A fitted model's guesses (not first-principles results):

According to ML-r2SCAN with HSE06 band edges, interstitial H in Mg6SeS5 [C2/m] (in the growth that favours it most) (remark: further charges may be stable) has a formation energy at the VBM for charge state +1 of 0.31 eV.

At the ML-r²SCAN level, YScMgZn [Pm] shows a ρλ along the worst axis of 30.3 ×10⁻¹⁶ Ω m².